Surrogate-model predictions

P63/m Ti3Se4(10-10) on P6/mmm BaAg5(10-10) was studied in ML-estimated r2SCAN+rVV10, where its W_sep equals 1.15 J/m2.

Within ML-estimated r2SCAN+rVV10, a film of KAlF4 (102) (P4/mbm) on MgMoN2 (0001) (P63/mmc) is found to have a W_sep of 0.95 J/m2.